Estimates, from a fitted model

Columns: ML-estimated lattice parameter [nm]; ML-estimated Debye temperature θ_D [K]
CoZnSbF (P4/nmm, no. 129): 0.4221 282
AgSn0.83Bi0.17Se2 (Fm-3m, no. 225): 0.5982 173
ZrCu4.1Ag0.9 (F-43m, no. 216): 0.706 325
DyRuGa (P4/nmm, no. 129): 0.5174 262
Mg3Sc2Rh18 (Fd-3m, no. 227): 0.708 363
ErNd2FO4 (P4/mmm, no. 123): 0.4917 376
Sn3Pt4 (R-3, no. 148): 0.844 224
Ce3Sb4Pt3 (I-43d, no. 220): 0.986 240
VNiGa (P6_3/mmc, no. 194): 0.4283 388
Pd3Sb4(OCl)6 (I-43m, no. 217): 0.952 192
GaMoGe (Im-3m, no. 229): 0.4432 420
SrIn2Bi2 (P6_3/mmc, no. 194): 0.4891 151
Au0.6Co0.4 (Fm-3m): 0.3403 226
Nd3NiInS7 (P6_3, no. 173): 0.990 277
Ba2YRu0.95Ir0.05O6 (Fm-3m, no. 225): 0.843 435
Ag3Sb0.51Sn0.49Pt4 (I-42m, no. 121): 0.5521 217
PdNiSb (F-43m): 0.5983 259
Bi1.9Sc0.1Se3 (R-3m, no. 166): 0.4175 180
VIn7Zr4 (P-3m1): 0.709 261
Yb4Si33Pt16 (I-43d, no. 220): 0.821 341
NdNi0.684Pt0.036Bi2.14 (P4/nmm): 0.4946 185
K0.92Rb0.08Cl (Fm-3m, no. 225): 0.708 221
YbAl3Bi4O12 (R32, no. 155): 0.829 360
Hg3Ga2O6 (R-3c, no. 167): 0.5982 219
Mn3AsGa (Pm-3m, no. 221): 0.4239 329
V0.99Fe1.01O3 (R-3c, no. 167): 0.5154 521
K0.51Li1.49PdC2 (P-3m1): 0.4478 302
MnGe3Pt (I4mm): 0.4431 273
Ag6Cr2F3IO7 (P3m1): 0.720 200
EuLa2CoSe5 (I4/mcm, no. 140): 0.893 225
TmCuAg (P-62m, no. 189): 0.5226 227
HgBa2Cu0.59S0.41O4.07 (P4/mmm, no. 123): 0.5791 240